Q: What does ML-r²SCAN give for a (0001) slab of HfNbGaC [P-3m1, trigonal]?
A: The work function is 4.6 eV.

Task: estimate the ML-GW (G0W0@r2SCAN) result for RbNbO3 [Amm2].
Answer: estimated band gap 4.0 eV

Task: estimate the ML-DD-RSH-CAM result for Mg on In's site in In2SbAs [I-42d] (remark: further charges may be stable).
Answer: (0/-) acceptor level above the valence band 0.0 eV

Q: What does ML-r²SCAN give for an Au3Lu/ZrO2 gate stack (remark: a learned potential made the glass)?
A: The unrelaxed work of adhesion is 2.1 J m-2.

Task: estimate the ML-r²SCAN result for Li2CeIrO6 [Pnn2, orthorhombic].
Answer: estimated band gap 0.7 eV

Task: estimate the ML-r2SCAN+rVV10 result for the MoSSe monolayer (S side down)/Cu3Au(111) interface.
Answer: rigid work of separation 0.8 J m-2

Q: What does ML-r²SCAN give for the (131) surface of CsYbGaS3 [Cmcm]?
A: The surface formation energy is 0.4 J m-2.

Q: What does ML-r²SCAN give for the Vac_Ta (q = 0) defect in ZrTaS2 [P63/mmc, hexagonal] (Ta-rich)?
A: The defect formation enthalpy ΔH_f is 1.1 eV.